## Sr2PtSb2 [C2/m, #12]
ML-r2SCAN+rVV10 results
cohesive energy with spin-orbit coupling: 4.0 eV/atom

## Sr4YbCr3HSe3O18 [P1, #1]
ML-r2SCAN+U shifted to the HSE06 gap results
Abbe number: 38

## Y6U3Te2Se [C2/m]
ML-r2SCAN+rVV10 results
cohesive energy with spin-orbit coupling: 4.9 eV/atom

## CuH4P2O6 [P21/c, #14], 300 K
ML-r2SCAN results
isochoric heat capacity: 2.1 MJ/(m³ K)

## Sr2TeS [P21/c]
ML-r2SCAN+rVV10 results
elastic constant (C12): 24 GPa

## Zr2Te [I4/mmm, #139]
ML-r2SCAN results
colour CIELAB (L*): 77

## TiAl(101) on TaC(110) (rock salt structure)
ML-r2SCAN+rVV10 results
remark: this method failed a lab check
contact angle: 5 degrees

## Ba3Li2AcP4Pd7 [Fmm2]
ML-r2SCAN results
reflectance (450 nm): 37 %

## Pd3Cu8Zn [R3m]
ML-r2SCAN results
interband ε2 (5 eV): 5.5

## LaScGe2Ga2 [P-3m1, #164]
ML-r2SCAN results
reflectance (550 nm): 51 %

## Y7Ni8TiTe8O48 [P-1, #2]
ML-r2SCAN+U results
lead of parallel spins over the best other order: -1 meV per magnetic atom

## Ra2YMoO6 [Immm, #71]
ML-r2SCAN+U+rVV10 results
magnetisation: 0.01 T

## Ba3Ga2N4 [C2/c, #15], 300 K
ML-r2SCAN results
frequency below which heat is carried (50%): 47 cm-1

## TcCu2 [I4/mmm, #139]
ML-OFR2 results
lead of parallel spins over the best other order: -2 meV per magnetic atom

## Y3AgGeTe7 [P63], at 300 K
ML-r2SCAN+rVV10 results
isochoric heat capacity: 1.4 MJ/(m³ K)

## Fr2K3H5 [C2/m, #12]
ML-r2SCAN with spin–orbit coupling results
r2SCAN gap with the coupling: 2.8 eV